Estimated by a model fitted to DFT

ML-predicted HSE06 run on α-Al2O3 in R-3c, C on O's site next to Cu on Al's site finished: pair binding energy (C_O(-1) + Cu_Al(-1) → C_O–Cu_Al(-2)) = 0.94 eV
ML-predicted HSE06 run on cubic BN, Fe_i interstitial beside an O_N substitution (remark: shallow levels aren't counted) finished: +2/+1 charge-state transition energy above the VBM = 2.59 eV
ML-predicted r2SCAN run on TiSi2 in Fddd, Pd migration by the vacancy mechanism, C54, on Si's site, paired with a vacancy of Si finished: kinetic barrier to long-range diffusion = 1.27 eV
ML-HSE06 run on SiC in F-43m, migration of interstitial Sn, 3C, charge 0 finished: migration energy = 2.27 eV
ML-estimated HSE06 hybrid DFT run on α-quartz SiO2 in P3221, interstitial O next to interstitial vanadium (V, which isn't a vacancy) finished: binding energy (positive if they attract) (between neutral defects) = 4.84 eV
ML-estimated HSE06 run on β-Ga2O3, C_Ga-Ca_Ga pair (remark: shallow levels aren't counted) finished: location of ε(+1/0) above the valence band edge = 0.97 eV
surrogate HSE06 run on zinc-blende GaAs, As on Ga's site next to Na on Ga's site finished: binding energy at E_F = mid-gap = 1.12 eV
ML-predicted HSE06 run on InGaZnO4 in P2/m, nearest-neighbor pair of interstitial Li and a Be atom occupying an In site, an ordered alloy finished: binding energy evaluated at the conduction band's bottom = 0.92 eV
surrogate r2SCAN run on SiGe, diffusing Cu interstitials carrying total charge -1, ordered zinc-blende finished: long-range migration barrier = 0.65 eV
estimated r2SCAN run on InP, Al interstitial carrying total charge +3, zinc-blende finished: migration enthalpy = 1.41 eV
surrogate HSE06 run on rutile SnO2 in P42/mnm, K_Sn-Zn_Sn pair (remark: shallow levels aren't counted) finished: location of ε(-4/-5) above the valence band edge = 2.75 eV
estimated HSE06 run on wurtzite AlN, Be on Al's site next to P on Al's site (remark: shallow levels aren't counted) finished: ε(+1/-1) referenced to the valence band edge = 4.4 eV
surrogate HSE06 run on HfZrO4 in Pc, complex of Ge replacing a Hf atom and La at a Zr site, an ordered alloy finished: binding energy (positive if they attract) (Ge_Hf(0) + La_Zr(0) → Ge_Hf–La_Zr(0)) = 0.69 eV
ML-HSE06 run on cubic CaF2, Ni on Ca's site next to Sn on Ca's site (remark: shallow levels aren't counted) finished: ε(-2/-4) − E_V = 8.76 eV
estimated HSE06 run on 2H-WSe2, Ti on W's site next to a vacancy of W (remark: shallow levels aren't counted) finished: transition level above valence band (-1/-2) = 0.78 eV
estimated HSE06 run on diamond, nearest-neighbour pair of a single B atom replacing C and an interstitial Mn atom (remark: shallow levels aren't counted) finished: E_C − ε(+1/0) = 2.16 eV
estimated HSE06 run on baddeleyite-type HfO2, substitutional Mg impurity at the Hf site complexed with vanadium in an interstitial position (remark: shallow levels aren't counted) finished: (−3/−2) triple acceptor level above the valence band = 5.46 eV
ML-estimated HSE06 run on B3 AlAs, H_i defect and a single Mn atom replacing Al side by side finished: charge-conserving binding energy for Mn_Al(0) + H_i(+1) → Mn_Al–H_i(+1) = 0.47 eV
ML-predicted HSE06 run on diamond cubic Si, extra, interstitial Cl atom beside an Au_Si substitution (remark: shallow levels aren't counted) finished: +2/+1 level, VBM-referenced = 0.01 eV
estimated HSE06 run on wurtzite ZnO in P63mc, empty Zn lattice site immediately neighbouring the Te_O substitutional defect finished: neutral binding energy = 3.75 eV
estimated DFT-HSE06 run on GaN, interstitial vanadium adjacent to interstitial Be (remark: shallow levels aren't counted) finished: trap level E_t − E_v (4+/3+) = 1.32 eV
ML-predicted HSE06 run on zinc-blende GaSb, nearest-neighbor pair of a H atom at an interstitial site and Ti on the Ga site finished: binding energy (positive if they attract) (Ti_Ga(+1) + H_i(+1) → Ti_Ga–H_i(+2)) = -0.12 eV
ML-estimated r2SCAN run on ZrO2 in P42/nmc, W migration by the interstitial mechanism, tetragonal, charge +2 finished: long-range migration barrier = 2.51 eV
ML-HSE06 run on zinc-blende CdTe, Si_Cd substitution beside an In atom occupying a Cd site finished: binding energy of the neutral pair = 0.23 eV